Estimated by a model fitted to DFT

Formula, Case, Functional, Result
monoclinic HfO2, complex of nitrogen replacing an oxygen atom and a vacancy on the oxygen site, ML-predicted HSE06, binding energy of the +7 complex -1.41 eV
4H-SiC, one Fe atom in an interstitial position and substitutional Ga on the Si site on neighbouring sites, ML-estimated HSE06, "binding energy, neutral complex from neutral partners 2.63 eV"
alpha-Al2O3, Cl_O-Sc_Al pair, ML-estimated HSE06, energy released by the reaction Cl_O(-1) + Sc_Al(-1) → Cl_O–Sc_Al(-2) 1.39 eV
α-GaN, nearest-neighbour pair of C substituting for Ga and one Na atom in an interstitial position, surrogate HSE06, charge-neutral pair binding energy 0.99 eV